Read every value below as a machine-learned estimate of what the stated method would give, not as a calculation or measurement. Some random noise has been added.

Note on one Co atom in place of a host Ge atom with Al substituting for Ge as its nearest neighbour in SiGe: binding energy (energy released when two neutral defects form a neutral pair) with ML-HSE06 is 0.47 eV.
Density functional theory with ML-r2SCAN puts the dopant segregation energy (positive if the dopant prefers the semiconductor interior to every interface site) for Bi on the Si sublattice at the interface of Si(111) with an overlayer of HfN (remark: an idealized interface) at -2.4 eV.
For an interface between Ta2Si and SiGe(001) containing interstitial Pd (remark: an idealized interface), ML-r2SCAN gives the segregation energy per atom (most stable interface position minus a position inside the semiconductor) as -1.94 eV.
At the ML-HSE06 level, the trap binding energy (last interstitial only, all species neutral, positive if trapped) for Zr at an interstitial site trapped by a dopant-vacancy complex of composition S2V in silicon is 2.9 eV.
With exchange and correlation described by ML-r2SCAN, the segregation energy (minimum dopant energy over interface sites minus its energy within the semiconductor) for interstitial Ru at the interface between Bi and Ge(001) (remark: an idealized interface) is -0.87 eV.
Note that the ML-r2SCAN+rVV10 relaxed interfacial work of separation for Co(0001) in contact with corundum-type In2O3(11-20) across an interface containing a sheet density of 9.4e14 C atoms per cm² (remark: this method failed a lab check: a work of adhesion's change between two substrates) is 1.64 J/m2.
Going by ML-HSE06, the binding energy (cost of moving the two defects far apart, all species neutral) for the Li_Ge substitutional defect with Sn occupying one Ge site as its nearest neighbour in Ge (Fd-3m) should be about 0.9 eV.
Checked the ML-HSE06 incremental binding energy (separate cluster and interstitial minus the combined complex, all neutral) for interstitial Nb held at a vacancy with four Zn on neighbouring lattice sites in Si and got about 2.19 eV.
